* NaVO2 in C2/m, No. 12: ML-r2SCAN+U shifted to the HSE06 gap photon energy at which the direct absorption coefficient reaches 10 μm⁻¹ 3.6 eV
* GaRuRhGe2 in I-4m2, No. 119: ML-r2SCAN meta-GGA L* value 75
* W4InSiC2 in P-6m2, No. 187: ML-r2SCAN meta-GGA ρλ 12 ×10⁻¹⁶ Ω m²
* LiTi3B6PO17 in Pnma, No. 62: ML-DD-r2SCANH with spin-orbit coupling lowest direct band-to-band transition energy minus band gap in DD-r2SCANH 0.03 eV